Estimates, from a fitted model

Columns: ML-estimated formation enthalpy [eV/atom]; ML-estimated thermal conductivity [W m⁻¹ K⁻¹]; ML-estimated isotropic shear modulus [gigapascals]
TlO, -0.78, 2.0, 19
Cu0.97Fe0.03O, -0.81, 5.8, 36
PmS, -2.28, 36, 46
La3Tl13Pt4, -0.43, 16, 22
Na12Sn4O13, -1.84, 3.8, 29
Rb2NaPrCl6, -2.43, 0.77, 10
SiNi2Pt3, -0.38, 23, 77
copper(I) antimonide (Cu3Sb), -0.03, 39, 35